CaLaCoTiO6 in Pc | ML-r2SCAN+U, with HSE06's ε∞ | low-frequency dielectric constant 29.8